## ZrPdPtZn [I-4m2], (112) surface
ML-r²SCAN results
surface energy: 1.59 J/m²

## (001)-oriented NiSi surface [#109]
ML-r²SCAN results
surface energy: 1.59 J/m²

## Ac2NiGeO6 [C2/m], (31-1) surface
ML-r²SCAN results
surface energy: 1.21 J/m²

## (021)-oriented Y2Ag3BiS6 surface [#12]
ML-r²SCAN+rVV10 results
surface energy: 0.61 J/m²

## (100)-oriented Tm3Nb2PO12 surface [#13]
ML-r²SCAN results
surface energy: 1.01 J/m²

## (010)-oriented HfSe5 surface [#63]
ML-rev-vdW-DF2 results
surface energy: 0.12 J/m²

## (001)-oriented KAl5ON5H surface [#12]
ML-r²SCAN results
surface energy: 0.44 J/m²

## Sc7HfSb7O28(SiO4) [#42], (110) surface
ML-r²SCAN results
surface energy: 1.28 J/m²

## (0001)-oriented Ir7H surface [#166]
ML-r²SCAN results
surface energy: 1.65 J/m²

## (211)-oriented Ir3Cu surface [#38]
ML-r²SCAN results
surface energy: 2.46 J/m²

## YSbO2 [R-3m], (10-11) surface
ML-r²SCAN+rVV10 results
surface energy: 0.91 J/m²

## (001)-oriented PPt2 surface [#71]
ML-r²SCAN results
surface energy: 0.91 J/m²